Calculated results with some random noise added

{"formula": "monoclinic HfO2", "case": "N_O-Sr_Hf complex", "xc": "approximate HSE06", "remark": "N_O–Sr_Hf(0) has rearranged away from the named sites; the host may rearrange around N_O–Sr_Hf(0); the host may rearrange around Sr_Hf(0)", "charge-neutral pair binding energy [eV]": 2.82}
{"formula": "bixbyite Y2O3", "case": "Si substituting for Y beside Si on the Y site", "xc": "approximate HSE06", "remark": "the host may rearrange around Si_Y–Si_Y(0)", "binding energy associated with Si_Y(-1) + Si_Y(+1) → Si_Y–Si_Y(0) [eV]": 1.05}
{"formula": "bulk hexagonal BN", "case": "B_N substitution beside B on the N site", "xc": "approximate HSE06", "binding energy evaluated at mid-gap [eV]": 3.05}
{"formula": "4H-SiC", "case": "vacant carbon site beside gallium substituting for silicon", "xc": "approximate HSE06", "association energy for Ga_Si(-1) + v_C(+1) → Ga_Si–v_C(0) [eV]": 1.26}
{"formula": "wurtzite GaN", "case": "empty Ga lattice site next to Ca occupying one Ga site", "xc": "approximate HSE06", "remark": "the host may rearrange around Ca_Ga–v_Ga(0); Ca_Ga–v_Ga can rearrange into a lower defect", "binding energy (positive if they attract) (between neutral defects) [eV]": 2.33}
{"formula": "Hf0.5Zr0.5O2 in hafnia's polar orthorhombic form, with Hf and Zr in alternate (001) planes", "case": "F occupying one O site and a single La atom replacing Zr on neighbouring sites", "xc": "approximate HSE06", "E_B (neutral) [eV]": 4.52}
{"formula": "bixbyite In2O3", "case": "Hf on the In site next to a V_O vacancy", "xc": "approximate HSE06", "fixed-charge binding energy for Hf_In(+1) + v_O(+1) + e⁻ → Hf_In–v_O(+1) [eV]": -0.59}
{"formula": "corundum (Al2O3)", "case": "Zn_Al substitutional defect and Zn occupying one Al site on neighbouring sites", "xc": "approximate HSE06", "binding energy of the +2 complex [eV]": 0.25}
{"formula": "monoclinic Ga2O3", "case": "carbon atom occupying an oxygen site next to tin substituting for gallium", "xc": "approximate HSE06", "binding energy of the neutral pair [eV]": 0.79}
{"formula": "C", "sg": "Fd-3m", "case": "vacant C site directly beside a single Si atom replacing C", "xc": "approximate HSE06", "energy gain upon Si_C(0) + v_C(+1) → Si_C–v_C(+1) [eV]": 4.35}
{"formula": "CaF2", "sg": "Fm-3m", "case": "H atom at an interstitial site beside Na in place of one Ca atom", "xc": "approximate HSE06", "fixed-charge binding energy for Na_Ca(-1) + H_i(-1) → Na_Ca–H_i(-2) [eV]": -0.08}
{"formula": "zinc-blende GaP", "case": "Si on Ga's site next to a vacancy of Ga", "xc": "approximate HSE06", "remark": "Si_Ga–v_Ga can rearrange into a lower defect; v_Ga can rearrange into a lower defect", "neutral complex dissociation energy [eV]": 2.22}
{"formula": "InGaZnO4", "sg": "P2/m", "case": "Si-on-Ga substitution in the first coordination shell of an empty In lattice site, an ordered alloy", "xc": "approximate HSE06", "remark": "Si_Ga–v_In can rearrange into a lower defect", "binding energy (positive if they attract) (Si_Ga(+1) + v_In(-3) → Si_Ga–v_In(-2)) [eV]": 0.83}
{"formula": "diamond cubic Si", "sg": "Fd-3m", "case": "Ga occupying one Si site directly beside Se substituting for Si", "xc": "approximate HSE06", "binding energy (positive if they attract) (Fermi level at the valence band's top) [eV]": 1.23}
{"formula": "α-quartz SiO2", "case": "phosphorus in place of one silicon atom beside carbon at an oxygen site", "xc": "approximate HSE06", "binding energy (positive if they attract) (Fermi level at mid-gap) [eV]": 1.62}
{"formula": "Ge-I", "case": "Bi on Ge's site next to a vacancy of Ge", "xc": "approximate HSE06", "binding energy (Fermi level at the valence band's top) [eV]": 1.23}
{"formula": "wurtzite AlN", "case": "Ca on Al's site next to Li on Al's site", "xc": "approximate HSE06", "binding energy for E_F pinned at the conduction band's bottom [eV]": -0.67}
{"formula": "zinc-blende CdTe", "sg": "F-43m", "case": "substitutional Cl on the Te sublattice paired with Ga on the Cd site", "xc": "approximate HSE06", "binding energy associated with Cl_Te(+1) + Ga_Cd(+1) → Cl_Te–Ga_Cd(+2) [eV]": -0.53}
{"formula": "B1 MgO", "case": "Na on Mg's site next to a vacancy of Mg", "xc": "approximate HSE06", "neutral-state association energy [eV]": 1.08}
{"formula": "wurtzite ZnO", "case": "Li substituting for Zn as a nearest neighbour of the Ag-on-Zn substitution", "xc": "approximate HSE06", "remark": "Li_Zn probably holds its hole too weakly here", "fixed-charge binding energy for Ag_Zn(+1) + Li_Zn(-1) → Ag_Zn–Li_Zn(0) [eV]": 0.41}
{"formula": "zinc-blende GaAs", "case": "nearest-neighbor pair of gallium substituting for arsenic and boron in place of one gallium atom", "xc": "approximate HSE06", "remark": "B_Ga–Ga_As can rearrange into a lower defect", "complex binding energy, B_Ga(0) + Ga_As(0) → B_Ga–Ga_As(0) [eV]": 0.33}
{"formula": "2H-MoS2", "sg": "P63/mmc", "case": "V_S defect immediately neighbouring a single Mo vacancy", "xc": "approximate HSE06", "binding energy of the -2 complex [eV]": 1.85}
{"formula": "hexagonal La2O3", "sg": "P-3m1", "case": "nearest-neighbor pair of a missing La atom and Zr replacing a La atom", "xc": "approximate HSE06", "stabilization energy of the pair in Zr_La(+1) + v_La(-3) → Zr_La–v_La(-2) [eV]": 0.53}
{"formula": "monoclinic ZrO2", "sg": "P21/c", "case": "Hf on the Zr site next to a V_Zr vacancy", "xc": "approximate HSE06", "remark": "the host may rearrange around Hf_Zr–v_Zr(-1); Hf_Zr–v_Zr can rearrange into a lower defect; the host may rearrange around v_Zr(-1); v_Zr can rearrange into a lower defect", "binding energy (attraction positive) for Hf_Zr(0) + v_Zr(-1) → Hf_Zr–v_Zr(-1) [eV]": -0.03}